Sc4IrHf3 (P4/mmm) was studied in ML-r2SCAN meta-GGA, where its average interband ε₂ between 800 and 2500 nm equals 39.0.
Sc7WN9 (P312) was studied in ML-r2SCAN meta-GGA, where its minimum lattice thermal conductivity equals 2.05 W/(m K).